Learned estimates of DFT results for real and hypothetical materials (not calculations).

[ML-r2SCAN] Mg₁₆V₂Si (R3m, rhombohedral): σ_abs/V for a small spherical nanoparticle in water at λ = 400–700 nm = 10.1 μm²/μm³
[ML-r2SCAN+rVV10 with HSE06 band edges] AlCdAgS₃ (Cm, monoclinic), vacant silver site (Va(Ag)), growth conditions most conducive to defect formation (remark: further charges may be stable): defect formation energy ΔH_D,q (q = 0, E_F = E_V) = 0.88 eV
[ML-r2SCAN shifted to the HSE06 gap + SOC] SnHgCl2 (R-3m): ordinary index n_o at 589 nm (E ⊥ c) = 2.79
[ML-r2SCAN] YTiSi2 (Cmmm): modulus of elasticity in tension = 186 GPa
[ML-r2SCAN] Ta3AlB4 (Pmmm): elastic constant C66 = 208.2 GPa
[ML-r2SCAN with HSE06's shift] 55.7SnO₂·26.6P₂O₅·17.7WO₃ glass (remark: a learned potential made the glass; this method failed a lab check): optical constant n at 633 nm = 1.787
[ML-PBEsol] Cd₉V₄Ta₂O₂₄ (P-1, triclinic): modulus of elasticity in tension = 90 GPa
[ML-r2SCAN+rVV10] Au₂In₆Mn (Amm2, orthorhombic): largest site-resolved magnetic moment = 3.9 Bohr magnetons